Approximate values from a learned model for materials that may not exist (not calculations):

ML-DFT-r2SCAN run on Ca3La9TlGa6Pt [Pmc21] finished: enthalpy of formation = -0.6 eV per atom
ML-RPBE run on Sr3CaNi2 [C2/m], (51-1) surface finished: surface energy γ = 0.3 J/m²
ML-DFT-r2SCAN run on La12Co3AsIr2 [P-31m] finished: predicted energy band gap = 0.0 eV
ML-DFT-HSE06 run on La3AgSiS7 [P6_3] finished: optical dielectric constant = 6.2
ML-DFT-r2SCAN run on Sc4Ga2Ni3Rh(10-10) surface [P6_3mc] finished: WF = 3.4 eV
ML-DD-RSH-CAM run on Cu2CdSiTe2S2 [Fmm2], P on Cd's site (remark: further charges may be stable) finished: charge-state transition level (+/0) referenced to the VBM = 0.7 eV
ML-DFT-r2SCAN run on LuSc5N6(131) surface [C2/m], from the bulk band edges finished: valence band maximum below the vacuum level = 3.7 eV
ML-DFT-r2SCAN run on Cs2C9 [P6/mmm] finished: predicted energy band gap = 0.0 eV
ML-DFT-r2SCAN run on amorphous B0.76Y0.16Si0.08O1.54 (remark: a learned potential made the glass) finished: static dielectric constant = 6.0
ML-DFT-r2SCAN run on BaNi5P3 [Cmcm] finished: predicted energy band gap = 0.0 eV
ML-DFT-r2SCAN run on TiCu/F-terminated diamond(110) interface finished: interface energy per unit area = -4.1 J/m²
ML-r2SCAN+D3 run on amorphous Si12Ge19Se69 (remark: a learned potential made the glass) finished: formation energy E_f = -0.2 eV per atom